Estimates for ideal, clean interfaces

ML-estimated r²SCAN+rVV10 run on tetragonal MnPd(110)/cubic ThN(100) junction finished: ideal work of separation = 2.2 J/m²